Surrogate-model predictions

surrogate HSE06 gives the O vacancy with Ag occupying one Hf site as its nearest neighbour in monoclinic HfO2 (P21/c) (remark: shallow levels aren't counted) a (0/-1) level measured from the valence band maximum of 1.53 eV. ML-estimated HSE06 predicts that Mg in interstitial configuration with charge +2 in SiC (4H) has a hopping barrier for long-range diffusion of 2.38 eV.